AlAu8Mg8Pt7Sc8 in No. 115 by ML-DFT (r2SCAN) -> ħω_p 4.88 eV
Sc5AgHg2 intermetallic in No. 140 by ML-DFT (r2SCAN) -> ħω_p 1.89 eV
CGa2NSc2Y2 in No. 99 by ML-DFT (r2SCAN) -> ħω_p 3.16 eV
Ag2Au3Ga2La5Sb in No. 8 by ML-DFT (r2SCAN) -> ħω_p 2.16 eV
GeNi2Pd2Si in No. 99 by ML-DFT (r2SCAN) -> ħω_p 3.36 eV
CrRhCu intermetallic in No. 62 by ML-DFT (r2SCAN) -> ħω_p 2.55 eV
Ac2InTeSe5 in Cmc21 by ML-r2SCAN+rVV10 -> ħω_p 2.48 eV
NpCu2Ge2 in I4/mmm by ML-DFT (r2SCAN) -> ħω_p 3.21 eV